The following values are all machine-learning estimates of the named functional's results, rather than calculations or measurements. Some random noise has been added.

In the ML-estimated HSE06 hybrid DFT description of Ga on Si's site next to interstitial Ni in 3C-SiC (F-43m), the binding energy E$_b$ (positive means attraction) for neutral pair from neutral constituents is 2.23 eV.
At the ML-estimated HSE06 hybrid DFT level, the binding energy (neutral defects, energy cost of separating the pair) for interstitial N next to interstitial Sc in HfSiO4 (I41/amd) is 5.6 eV.
The ML-estimated HSE06 hybrid DFT data give the pairing energy for neutral pair from neutral constituents (energy released on pairing) for the B–Co complex (Bᵢ–Coᵢ) in zinc-blende ZnSe (F4̄3m, cubic) as 2.8 eV.
The E_b (neutral pair from neutral constituents, energy released on pairing) for a vacancy of C next to Sn on Si's site in 3C-SiC (F-43m), according to ML-estimated HSE06 hybrid DFT, is about 1.9 eV.
Modelling substitutional La on the Al site neighboring interstitial Zn in θ-Al2O3 with ML-estimated HSE06 hybrid DFT, one finds that the pair binding energy (energy released on pairing) for neutral defects is about 0.6 eV.
As for a substitutional Pd impurity at the Ga site adjacent to S at an interstitial site in cubic gallium(III) arsenide, the Eb (neutral defects, energy cost of separating the pair) with ML-estimated HSE06 hybrid DFT comes out at 1.3 eV.
ML-estimated HSE06 hybrid DFT predicts the binding energy (positive if they attract) (between neutral defects) for the Au–Ca complex (Au<sub>W</sub>–Ca<sub>W</sub>) in tungstenite (WS<sub>2</sub>) (#194) to be 0.9 eV.
With ML-estimated HSE06 hybrid DFT, the association energy for neutral pair from neutral constituents (energy cost of separating the pair) for interstitial Na neighboring Br replacing Te in cubic cadmium(II) telluride is about 0.33 eV.
The ML-estimated HSE06 hybrid DFT prediction for the binding energy of the complex (neutral defects, isolated defects minus complex) of Ag substituting for Al adjacent to As substituting for O in rhombohedral lanthanum aluminum oxide (R-3c) is 1.1 eV.
For a Fe interstitial defect adjacent to an Au interstitial defect in 4H-silicon carbide, ML-estimated HSE06 hybrid DFT gives the pair binding energy (> 0 is attractive) for neutral defects as 2.5 eV.
